Surrogate-model predictions

monoclinic HfO2, N_O-Cr_i complex
functional: surrogate HSE06
binding energy (positive if they attract) (Fermi level at the conduction band's bottom): -0.22 eV